None of the values below was calculated or measured; each is a machine-learned estimate of what the named method would yield. Some random noise has been added.

The short answer is that the ML-HSE06 defect-pair binding energy (all species neutral, positive for attraction) for Fe occupying one Ge site adjacent to an interstitial Cr atom in SiGe, ordered as zinc blende (the real alloy is random) is 2.0 eV.
For Ag(111) on N-ended ε-Fe2N-type Ta2N(11-21) with P at a dose of 8.8e14 cm^-2 where the two meet (remark: this method has passed no lab check, and failed one on pairs that react), the ML-r2SCAN+rVV10 relaxed separation energy per unit area is 1.2 J/m2.
Property: pair dissociation energy (energy needed to split the neutral pair into isolated neutral defects); system: the nearest-neighbour pair of the B-on-Si substitution and the C_i defect in SiGe, ordered as zinc blende (the real alloy is random); ML-HSE06 value: 1.8 eV.
For a single Na interstitial at the interface that Si(111) forms with Mo (remark: an idealized interface), the ML-r2SCAN best-site segregation energy is -1.1 eV.
In ML-HSE06, the pair binding energy (energy of the isolated neutral defects minus that of the neutral pair) associated with a pair of adjacent defects in HfO2 (Pca21) comprising a vacancy on the Hf sublattice and Pd on the Hf sublattice is 0.60 eV.
The ML-HSE06 data give the overall cluster binding energy (all species neutral, positive when more stable than the fully separated parts) for a complex of one vacancy and three C and one In on adjoining lattice sites in Ge (Fd-3m) as about 0.6 eV.
Method: ML-r2SCAN; property: segregation energy (negative when the best interface site is more stable than a site inside the semiconductor); structure: an extra Zn atom between lattice sites at the boundary between Ge(001) and a film of amorphous Al0.8Y0.2O1.5 (remark: an idealized interface; a learned potential made the glass); value: -2.2 eV.
In the case of Nb on the Al sublattice and an empty O lattice site on neighbouring sites in α-Al2O3, the neutral-pair binding energy (positive when the pair is more stable than its separate neutral parts) from ML-HSE06 is 1.47 eV.
The ML-HSE06 value of the defect-pair binding energy for one Sc atom in an interstitial position and a single Cr atom replacing Sn side by side in SnO2 (P42/mnm) (remark: all defects neutral) is 2.8 eV.
When the N interstitial in the interfacial region of ZrMo2/Si(001) (remark: an idealized interface) is treated with ML-r2SCAN, the interfacial segregation energy is -2.5 eV.
The short answer is that the ML-r2SCAN segregation energy (best interface site versus semiconductor bulk, negative values favour pile-up) for an interface between ZrSi2 and Ge(110) containing one Au atom in an interstitial position (remark: an idealized interface) is about -2.5 eV.
